Rough figures, taken from calculations and perturbed at random

approximate HSE06 gives aluminum substituting for titanium next to fluorine on the oxygen site in rutile (TiO2) (remark: sensitive to the host's soft mode) a transition level above valence band (0/-1) of 2.54 eV.

approximate HSE06 gives a V_O vacancy beside a F atom occupying an O site in α-Al2O3 in R-3c a +3/+2 ionization level above the VBM of 2.27 eV.

approximate HSE06 gives substitutional C on the N sublattice next to Mg on the Al site in wurtzite AlN (remark: C_N–Mg_Al(+5) can rearrange into a lower defect; C_N–Mg_Al(+5) may not be converged; C_N–Mg_Al(+4) can rearrange into a lower defect; C_N–Mg_Al(+4) may not be converged) a position of the +5/+4 level above the VBM of -0.01 eV.

approximate HSE06 gives the S-on-O substitution immediately neighbouring the Ba_Hf substitutional defect in baddeleyite-type HfO2 a E(+2/0) − E_VBM of 1.94 eV.

approximate HSE06 predicts that Cl replacing an O atom paired with Zn on the Ga site in β-Ga2O3 has a transition level above valence band (+2/+1) of -0.03 eV.

approximate HSE06 predicts that a germanium vacancy beside a bismuth atom occupying a germanium site in diamond-cubic Ge has an energy of the -2/-3 transition above the valence band top of 0.89 eV.

approximate HSE06 predicts that the Al_Zr-N_O pair in Hf0.5Zr0.5O2 in hafnia's polar orthorhombic form, with Hf and Zr in alternate (001) planes has a transition level for +1/-1 relative to the VBM of 1.76 eV.

approximate HSE06 predicts that a complex of F substituting for O and a missing O atom in orthorhombic Si2N2O (remark: at or just beyond a band edge in HSE06) has a -2/-3 level, VBM-referenced of 6.03 eV.